Within ML-r2SCAN+rVV10, cubic Fe(110) grown on orthorhombic Zn2SnO4(010) [spinel (110)] is found to have a dipole potential step across the interface of 0.43 eV.
Within ML-r2SCAN+rVV10, Pm-3m YZn(110) on P-4m2 CdZnTe2(100) [zincblende (110)] is found to have a dipole potential step across the interface of -0.46 eV.